Estimated by a model fitted to DFT

When the Al_Zr substitutional defect in the first coordination shell of the Mn_Zr substitutional defect in monoclinic ZrO2 is calculated with surrogate HSE06, the E_B (neutral) is 0.69 eV.
When a Be_Mo substitution paired with a Cl atom occupying a S site in bulk 2H-MoS2 is calculated with ML-estimated HSE06 (remark: shallow levels aren't counted), the thermodynamic -1/-2 level above the valence band is 0.87 eV.